Rough figures, taken from calculations and perturbed at random

| compound | symmetry | system | functional | binding energy (neutral defects, positive = bound) [eV] |
|---|---|---|---|---|
| diamond-cubic Ge | Fd-3m | Ga on Ge's site next to Sn on Ge's site | approximate hybrid DFT (HSE06) | -0.55 |